Estimated by a model fitted to DFT

C2/m TaAs2(20-1) on Fm-3m Au(111) by estimated r²SCAN+rVV10 → W_sep 1.8 J/m2
TiB2(10-12) (P6/mmm) on top of LiZn(110) (Fd-3m) by estimated r²SCAN+rVV10 → W_sep 2.7 J/m2
MoC(10-10) (P-6m2) on top of SrAg5(0001) (P6/mmm) by estimated r²SCAN+rVV10 → W_sep 2.7 J/m2
MoO2(100) (P42/mnm) on top of ScAlN2(110) (Pmc21) [wurtzite (10-10)] by estimated r²SCAN+rVV10 (remark: this method failed a lab check: work of separation) → W_sep 2.2 J/m2
P-421c Pd4Se(100) on Pmmn TaNi3(001) by estimated r²SCAN+rVV10 → W_sep 4 J/m2
PtGe2(101) (Pnnm) on top of Cr(100) (Im-3m) by estimated r²SCAN+rVV10 → W_sep 2.8 J/m2
AgCuS(010) (Cmcm) on top of GaAs(100) (F-43m) by estimated r²SCAN+rVV10 → W_sep 1.3 J/m2
Mo2B(101) (I4/mcm) on top of ScGe(111) (Cmcm) by estimated r²SCAN+rVV10 → W_sep 3.2 J/m2
P63/mmc Co(10-10) on Cmce Ga(111) by estimated r²SCAN+rVV10 → W_sep 3.2 J/m2
Ag(100) (Fm-3m) on top of Ag3Sn(100) (Pmmn) by estimated r²SCAN+rVV10 → W_sep 1.9 J/m2
Na(110)/NiGe(111) interface by estimated r²SCAN+rVV10 (remark: this method has passed no lab check, and failed one on pairs that react) → W_sep 1.3 J/m2
SrMg(111) (Pm-3m) on top of Pa(101) (I4/mmm) by estimated r²SCAN+rVV10 → W_sep 2 J/m2
YF3(010) (Pnma) on top of RbHgF3(110) (Pm-3m) by estimated r²SCAN+rVV10 → W_sep 1 J/m2
Ir(001)/Hf-terminated SrHfO3(010) interface by estimated r²SCAN+rVV10 (remark: this method failed a lab check: a work of adhesion's change between two substrates) → W_sep 1.8 J/m2
Ta5Ge3(110) (I4/mcm) on top of CaZn2As2(0001) (P-3m1) by estimated r²SCAN+rVV10 (remark: this method failed a lab check: work of separation) → W_sep 2.2 J/m2
Ni(110) (Fm-3m) on top of Zr5Te6(10-11) (P-3m1) by estimated r²SCAN+rVV10 → W_sep 2.4 J/m2